Surrogate-model predictions

## cubic Sc2O3, complex of I replacing an O atom and S replacing an O atom
surrogate HSE06 results
remark: shallow levels aren't counted
charge transition level (+1/-1) below the conduction band minimum: 0.7 eV

## zircon (ZrSiO4), Hf_Si-La_Zr complex
estimated HSE06 results
remark: shallow levels aren't counted
+1/0 transition level relative to the CBM (downward): 6.25 eV

## θ-Al2O3, B on Al's site next to a vacancy of Al
surrogate HSE06 results
remark: shallow levels aren't counted
+1/0 transition level relative to the CBM (downward): 5.87 eV

## cubic Y2O3, N substituting for O next to N in place of one O atom
surrogate HSE06 results
remark: shallow levels aren't counted
transition level below conduction band (+1/0): 2.66 eV

## InGaZnO4 in P2/m, Cd on In's site next to a vacancy of Ga, an ordered alloy
estimated HSE06 results
remark: shallow levels aren't counted
ε(-1/-3) measured down from the conduction band edge: 1 eV

## silicon, Mn_i defect next to a single Co interstitial
ML-estimated HSE06 results
remark: shallow levels aren't counted
CBM-referenced depth of ε(+1/0): 0.33 eV

## tetragonal SrTiO3, In in place of one Sr atom paired with a vacant O site
ML-HSE06 results
remark: shallow levels aren't counted
+3/+2 level below the conduction band minimum: 0.03 eV

## diamond, In occupying one C site paired with B substituting for C at nearest-neighbour distance
ML-predicted HSE06 results
remark: shallow levels aren't counted
charge transition level (+1/0) below the conduction band minimum: 4.6 eV

## wurtzite ZnO, S on O's site next to Te on O's site
surrogate HSE06 results
remark: shallow levels aren't counted
distance of the +2/+1 level below the conduction band: 1.98 eV

## β-Ga2O3, interstitial Ga next to interstitial K
ML-estimated HSE06 results
remark: shallow levels aren't counted
charge transition level (+4/+2) below the conduction band minimum: 0.97 eV

## β-Si3N4, Hf on Si's site next to interstitial Fe
ML-HSE06 results
remark: shallow levels aren't counted
+2/+1 thermodynamic level below the CBM: 5.13 eV

## hexagonal BN, As substituting for N next to a C atom occupying a N site
ML-predicted HSE06 results
remark: shallow levels aren't counted
CBM-referenced depth of ε(+2/+1): 5.38 eV

## 4H-SiC, P_C-Se_C pair
ML-HSE06 results
remark: shallow levels aren't counted
transition level below conduction band (+3/+2): 1.05 eV